Estimates, from a fitted model

For each compound: ML-estimated refractive index; ML-estimated Debye temperature [kelvins]; ML-estimated highest phonon frequency [cm-1]; ML-estimated volume per atom [Å³]
tetragonal NH$_4$HgF$_3$ (P4/mmm, No. 123) is 1.6, 220, 2400, 10.19
SrCa(SiO$_3$)$_2$ is 1.7, 540, 1100, 12.91
Li0.54K2.46P is 2.6, 240, 390, 31.7
Rb$_2$Ni$_2$S$_3$O$_{12}$ is 1.6, 390, 1200, 13.46
bromine(V) oxide is 1.9, 220, 890, 15.94
MnH4(IO)2 is 1.8, 180, 2500, 17.53
K$_{0.97}$Na$_{0.03}$FeS$_2$O$_8$ is 1.7, 390, 1200, 13.62
Pnma AlS2 is 2.3, 390, 530, 20.2
Mg(PCl$_6$)$_2$ is 1.7, 170, 600, 27.4
BeH$_8$N$_2$Cl$_4$ is 1.6, 300, 2900, 12.59
Cd$_{1.007}$Te$_{0.8033}$Se$_{0.1417}$Sb$_{0.049}$ is 2.8, 160, 180, 32.5
Ti0.9Ge0.1O2 is 2.5, 670, 850, 10.87
Al$_3$Ni$_4$Sn$_3$H$_5$O$_{17}$ is 1.9, 580, 1700, 9.25
cubic Ba$_2$LuO$_6$V (Fm$\bar{3}$m, No. 225) is 2.2, 420, 830, 14.50
Li2Mn2Ga2B2O9 is 1.8, 540, 1200, 10.16
NaCoI$_4$O$_{12}$ is 2.0, 250, 830, 14.66
BeRh$_2$O$_4$ is 2.6, 510, 770, 9.79
CaGeP2 is 3.1, 320, 410, 22.4
Sr5Zr3Sn2Ge6O27 is 1.8, 430, 890, 13.90
P21/c Sr2PrCl7 is 1.8, 230, 250, 26.9
orthorhombic K$_2$Rb$_{14}$Zr$_3$O$_{14}$ (Immm, No. 71) is 1.7, 220, 580, 22.3
CsHfF$_5$ is 1.5, 200, 610, 17.45
AgCo(WO$_4$)$_2$ is 2.4, 330, 930, 11.77
Cs2NaZrF6 is 1.4, 250, 490, 18.25